film of Na(110) on PtCoO₂(011̄2)
functional: ML-r²SCAN+rVV10
remark: this method failed a lab check
work of separation (WoS): 1.85 J/m²

TmRu₃C (No. 221), neutral vacant thulium site, Tm-rich
functional: ML-r2SCAN
ΔE_f: 5.80 eV

Si(100) contacted by Co, with P segregated at the interface
functional: ML-r²SCAN with HSE06 band edges
remark: this method failed a lab check
Φ_Bn: 0.52 eV

Mg(OLi)₂·Li₂O (No. 146)
functional: ML-r2SCAN
remark: without LO-TO splitting
highest optical phonon frequency at Γ: 708 1/cm